Machine-learning estimates (not first-principles results)

Fe3W on an amorphous ZrO2 substrate by ML-r²SCAN (remark: a learned potential made the glass) -> unrelaxed work of separation 2.62 J/m²
Al3Sc (111)/Hf-terminated SrHfO3 (010) by ML-r²SCAN+rVV10 (remark: this method failed a lab check) -> work of separation 1.25 J/m²
ZnGeS3 [R3c] by ML-r²SCAN -> electronic permittivity 8.3
Gd9Co5CuGe9 [C222_1], (010) slab by ML-r²SCAN -> work function 2.92 eV